Neural-network predictions for materials that may not exist:

When Sr2PbZr3O9 (space group P41) is calculated with ML-DFT-r2SCAN, the low-frequency dielectric constant is 55.3.
We ran ML-r2SCAN+rVV10 and HSE06 on Al(NO3)(OH)2 (space group P21) and found that its low-frequency dielectric constant is 5.14.